Values estimated by a neural network for materials that may not exist (not first-principles results):

Within ML-r2SCAN with HSE06 band edges, O-site N in La₂O₃ (Ia3̄) (remark: further charges may be stable) is found to have a transition level above valence band (0/-1) of 2.21 eV.

Interstitial N in BaZnTi2N4 (P213) was studied in ML-DD-RSH-CAM (remark: further charges may be stable), where its transition level above valence band (0/-1) equals 2.18 eV.

Cd vacancy in Ag2CdSnSe3S (Cm) was studied in ML-DD-RSH-CAM (remark: further charges may be stable), where its transition level above valence band (0/-1) equals 0.30 eV.

Within ML-HSE06, F on Se's site in Ga2TeSe (R3m) (remark: further charges may be stable) is found to have a transition level above valence band (0/-1) of 0.51 eV.

A Sb antisite on the Ba site in Ba₂GaSbO (P2₁/m) was studied in ML-HSE06 (remark: further charges may be stable), where its transition level above valence band (0/-1) equals 0.59 eV.

Within ML-r2SCAN+rVV10 with HSE06 band edges, a U antisite on the Sr site in SrU₂S₅ (P2₁/c) (remark: further charges may be stable) is found to have a transition level above valence band (0/-1) of 1.69 eV.

Within ML-DD-RSH-CAM, Hf-site Nb in Ba₂HfO₄ (P2₁/c) (remark: further charges may be stable) is found to have a transition level above valence band (0/-1) of 5.89 eV.

O-site N in O-form P₂O₅ was studied in ML-HSE06 (remark: further charges may be stable), where its transition level above valence band (0/-1) equals 2.41 eV.